# Surrogate-model predictions

With ML-r2SCAN+rVV10, we obtain for Mg$_{8}$Cd$_{16}$Zn$_{7}$CoTe$_{32}$ [I$\bar{4}$, #82] a bulk modulus of 42.9 GPa.
Calculations on a β-AlGa$_{0.75}$In$_{0.25}$O$_{3}$/β-Al$_{0.75}$In$_{0.5}$Ga$_{0.75}$O$_{3}$ heterostructure, coherently strained to ($\bar{2}$01)-oriented β-Ga$_{2}$O$_{3}$ with an ML model of a dielectric-dependent hybrid+SOC (remark: this method failed a lab check) yield a hole barrier from the first layer into the second of -0.37 eV.
Calculations on Cu$_{2}$GeS$_{3}$(010) (Cc) on SrZrO$_{3}$(110) (Pm$\bar{3}$m) with ML-r2SCAN+rVV10 (remark: this method failed a lab check) yield a work of separation of 1.25 J/m².
With ML-r2SCAN, we obtain for Y$_{3}$Al$_{29}$Co$_{7}$Ge$_{4}$Rh [Cm, #8] a shear modulus of 81 GPa.
With ML-r2SCAN, we obtain for a LiAlSi$_{2}$C$_{3}$(10$\bar{1}$0) slab [P6$_{3}$/mmc, #194] an ionization potential of 3.78 eV.
Calculations on Pt$_{3}$Zn/CdZnTe$_{2}$(110) with ML-r2SCAN yield an interface energy of 0.74 J/m².
Calculations on a Ni$_{2}$Th$_{3}$O$_{8}$(0001) slab [R$\bar{3}$m, #166] with ML-r2SCAN+U yield an ionization potential of 5.12 eV.
With ML-r2SCAN, we obtain for Ac$_{4}$C$_{3}$ [I$\bar{4}$3d, #220] an electronic permittivity by r2SCAN of 15.1.
With ML-r2SCAN+rVV10 with HSE06 band edges, we obtain for the Cu$_{3}$Sn(100) (Pmmn)/Lu$_{2}$Si$_{2}$O$_{7}$(010) (C2/m) interface, lattice match 2 (remark: this method failed a lab check) an electron barrier of 3.28 eV.
With ML-r2SCAN+rVV10, we obtain for NaLiH$_{2}$S$_{2}$ [Ama2, #40] (T = 300 K) an isotopically pure lattice thermal conductivity of 1.35 W/(m K).
With ML-r2SCAN+rVV10, we obtain for amorphous Ti88Y12 oxynitride with 66% N (remark: a learned potential made the glass) a Young's modulus of 159 GPa.
Calculations on single-layer arsenene on a Ta(111) electrode with ML-r2SCAN+rVV10 yield a unrelaxed work of separation of 5.83 J/m².
Calculations on a neutral O vacancy in Zn5Al2Ti3O14 [P1] (O-rich) with ML-r2SCAN yield a formation energy of 4.85 eV.
With ML-r2SCAN+rVV10, we obtain for a-AlLaSiO$_{x}$ (Al:La:Si = 66:23:11) (remark: a learned potential made the glass) a density of 3.97 g/cm³.
With ML-r2SCAN+rVV10, we obtain for Li$_{2}$CdI$_{4}$ [Pnma, #62] (remark: without LO-TO splitting) a highest zone-center phonon frequency of 259 cm⁻¹.
With ML-r2SCAN+U, we obtain for SrCe$_{2}$O$_{4}$ [Pnma, #62] a hole mass of 33 m_e.